Estimates from a network trained on simulations for materials that may not exist:

At the ML-r2SCAN with HSE06's shift level, amorphous silicon calcium boron oxynitride (Si0.83Ca0.09B0.08O1.075N0.53) (remark: a learned potential made the glass; this method failed a lab check) shows an estimated Tauc gap of 5.41 eV.

At the ML-r2SCAN with HSE06's shift level, amorphous Si65Al35 oxynitride with 35% N (remark: a learned potential made the glass; this method failed a lab check) shows an estimated Tauc gap of 5.43 eV.